crystal, space group, case, theory, result
Sc2ZrO5 (scandium zirconium oxide), P-1, at 300 K, ML-DFT (r2SCAN), κ_lat without phonon-isotope scattering 6.9 W/(m·K)
ScAlTe3 (scandium aluminum telluride), Cc, -, ML-DFT (r2SCAN), "average LTC at 300 K excluding isotope scattering, from r2SCAN Boltzmann transport calculations 2.21 W/(m·K)"
strontium gallium tantalate, P-1, at 300 K, ML-r²SCAN+U, κ_lat without phonon-isotope scattering 3.8 W/(m·K)
λ-lanthanum orthoborate, -, temperature: 300, ML-DFT (r2SCAN), "average LTC at 300 K excluding isotope scattering, from r2SCAN Boltzmann transport calculations 4.1 W/(m·K)"
CuGaTeSe, Cc, -, ML-DFT (r2SCAN), "average LTC at 300 K excluding isotope scattering, from r2SCAN Boltzmann transport calculations 8.5 W/(m·K)"
Ra4LaHg2F15 (radium lanthanum mercury fluoride), Cc, temperature: 300, ML-DFT (r2SCAN), "average LTC at 300 K excluding isotope scattering, from r2SCAN Boltzmann transport calculations 0.78 W/(m·K)"
KSmMo2O8, C2/m, at 300 K, ML-DFT (r2SCAN), κ_lat without phonon-isotope scattering 1.81 W/(m·K)
Cs2Ac2Ta3NbO14, P4mm, temperature: 300, ML-DFT (r2SCAN), "average LTC at 300 K excluding isotope scattering, from r2SCAN Boltzmann transport calculations 2.78 W/(m·K)"
Ba2PuTaO6 (barium plutonium tantalum oxide), C2/m, at 300 K, ML-DFT (r2SCAN), κ_lat without phonon-isotope scattering 2.33 W/(m·K)
Li2In10Hg3Te19 (lithium indium mercury telluride), C2, temperature: 300, ML-r²SCAN+rVV10, "average LTC at 300 K excluding isotope scattering, from r2SCAN Boltzmann transport calculations 0.84 W/(m·K)"
Mg32GeSi15, Im-3m, at 300 K, ML-DFT (r2SCAN), κ_lat without phonon-isotope scattering 3.3 W/(m·K)
C18H14ClF3O2, P21, at 300 K, ML-r²SCAN+rVV10, κ_lat without phonon-isotope scattering 1.18 W/(m·K)
CaTiIrO6, P4/ncc, at 300 K, ML-DFT (r2SCAN), κ_lat without phonon-isotope scattering 4.7 W/(m·K)
Sn6Ge4Mo2S23, P3m1, -, ML-r²SCAN+rVV10, "average LTC at 300 K excluding isotope scattering, from r2SCAN Boltzmann transport calculations 8.3 W/(m·K)"
Y3Al11P2C13, Imm2, temperature: 300, ML-DFT (r2SCAN), "average LTC at 300 K excluding isotope scattering, from r2SCAN Boltzmann transport calculations 13.2 W/(m·K)"
MgGaVO4 (magnesium gallium vanadium oxide), P1, at 300 K, ML-r²SCAN+rVV10, κ_lat without phonon-isotope scattering 18.9 W/(m·K)